Machine-learning estimates, not calculations

| formula | system | functional | result |
|---|---|---|---|
| In0.5Ga0.5As, with In and Ga in alternate (001) planes (the real alloy is mostly random) | substitutional barium on the indium sublattice next to phosphorus on the arsenic site | estimated HSE06 | equilibrium binding energy at the conduction band's bottom 0.16 eV |
| cuprite Cu2O | complex of Hf replacing a Cu atom and a Na atom at an interstitial site | ML-estimated HSE06 | binding energy (positive if they attract) (Fermi level at the conduction band's bottom) 0.7 eV |
| CdTe | W interstitial carrying total charge +1, zinc-blende | estimated r2SCAN | migration energy 0.87 eV |
| ceria (CeO2) | nearest-neighbor pair of a fluorine atom at an interstitial site and lithium on the cerium site | estimated HSE06 | pair binding energy at total charge -4 0.26 eV |